Estimated by a model fitted to DFT

Calculations on N substituting for O next to N at a site normally held by O in monoclinic HfO2 with estimated HSE06 yield a binding energy (positive if they attract) (N_O(+2) + N_O(+4) → N_O–N_O(+6)) of 1.37 eV. Calculations on a pair made of a vanadium-on-silicon substitution and carbon on the silicon site in 3C-silicon carbide with ML-DFT-HSE06 yield a binding energy (positive if they attract) (C_Si(0) + vanadium_Si(+1) → C_Si–vanadium_Si(+1)) of 0.02 eV.